Machine-learning estimates, not calculations

When Te at a site normally held by O paired with one O atom in an interstitial position at nearest-neighbour distance in β-Ga2O3 is calculated with surrogate HSE06, the neutral binding energy is 0.62 eV.